1. orthorhombic SrIn2Se2S2(011) surface (No. 66): ML-r2SCAN+rVV10 ionization potential (IP) 6.40 eV
2. trigonal ZrU2O8 (No. 164), paired U-on-Zr and Zr-on-U antisites, charge: 0: ML-r2SCAN+rVV10 formation energy of a close antisite pair 1.50 eV